Note: every value here is a machine-learned estimate of the named method's result; none was calculated or measured. Some random noise has been added.

Using ML-predicted HSE06 hybrid DFT, we find that the attachment energy (one extra neutral interstitial joining a neutral cluster, positive if bound) for a single lithium interstitial added to a vacant site bordered by four Sb in substitutional positions in diamond-cubic Ge is 0.6 eV.
For a system consisting of the Pd-Au pair (Pd_{Ge}–Au_{Ge}) in rutile GeO2, the ML-predicted HSE06 hybrid DFT complex binding energy (neutral defects, energy cost of separating the pair) is 0.99 eV.
The ML-predicted r2SCAN meta-GGA number for the relaxed separation work of Li(110) on Mo2C(111) with carbon at a dose of 7.1e14 cm^-2 between them (remark: not checked against measurements) is 2.59 J/m2.
According to ML-predicted HSE06 hybrid DFT, the binding energy for neutral pair from neutral constituents (energy cost of separating the pair) for a nickel interstitial defect paired with a lanthanum atom occupying a gallium lattice site in gallium(III) arsenide equals 0.9 eV.
The pairing energy for neutral defects (isolated defects minus complex) obtained with ML-predicted HSE06 hybrid DFT for the Ga_{Ge}–Mn_{Ge} complex in diamond-cubic germanium (Fd-3m) is about 0.6 eV.
Checked the ML-predicted HSE06 hybrid DFT binding energy E_b (> 0 is attractive) for neutral pair from neutral constituents for the complex formed by a hydrogen substitutional and a germanium substitutional (H_C–Ge_C) in cubic diamond (C) and got about 4.33 eV.
Modelling diamond-cubic Ge (Fd-3m) containing the Ru_i defect attached to a vacant site bordered by two Si in substitutional positions with ML-predicted HSE06 hybrid DFT, one finds that the attachment energy (one extra neutral interstitial joining a neutral cluster, positive if bound) is about 4.9 eV.
